{"formula": "ordered Ba0.5Sr0.5PdAs2", "sg": "Amm2, #38", "xc": "ML-DFT-r2SCAN", "formation energy [eV/atom]": -0.9}
{"formula": "Sr in the Ni matrix (T = 550 K)", "xc": "ML-DFT-r2SCAN", "ΔG_seg (bulk → GB) [eV]": -2.2}
{"formula": "YSi2(10-11) [P6/mmm] on a LaH2(110) [Fm-3m] substrate", "xc": "ML-r2SCAN+rVV10", "remark": "this method failed a lab check", "work of separation W_sep [J m⁻²]": 1.3}
{"formula": "B in the Al matrix (T = 550 K)", "xc": "ML-DFT-r2SCAN", "ΔG_seg (bulk → GB) [eV]": -0.8}
{"formula": "P-3m1 CaMg2As2(10-11) on Pnma Ni2Sn(001)", "xc": "ML-r2SCAN+rVV10 with HSE06 band edges", "VBM of CaMg2As2 relative to Ni2Sn [eV]": 0.2}
{"formula": "ScNiRuP2", "sg": "I-4m2, #119", "case": "(001) facet", "xc": "ML-RPBE", "RPBE adsorption energy of S [eV]": -1.7}
{"formula": "Pmc21 AlInN2(010) [wurtzite (10-10)] on P-4m2 InGaP2(100) [zincblende (110)], fit 4", "xc": "ML-r2SCAN+rVV10 with HSE06 band edges", "VBM of AlInN2 relative to InGaP2 [eV]": -1.2}
{"formula": "Y12Co3GeIr3", "sg": "Im-3, #204", "xc": "ML-DFT-r2SCAN", "bulk modulus K [GPa]": 69}
{"formula": "glassy Si31.8Ba10O27.3N30.8", "xc": "ML-r2SCAN+rVV10", "remark": "a learned potential made the glass", "Young's modulus [GPa]": 99}
{"formula": "interface between Rh(111) and CrB-structured TaB(111)", "xc": "ML-r2SCAN+rVV10", "remark": "this method failed a lab check", "work of separation W_sep [J m⁻²]": 5.3}
{"formula": "Ba2SiO4", "sg": "P63", "case": "(0001) surface, from the bulk band edges", "xc": "ML-DFT-HSE06", "IP [eV]": 4.8}
{"formula": "glassy GeSiAsTeSe (atomic ratio Ge:Si:As:Te:Se = 32:17:31:8:12)", "xc": "ML-r2SCAN+D3", "remark": "a learned potential made the glass", "formation energy E_f [eV/atom]": 0.0}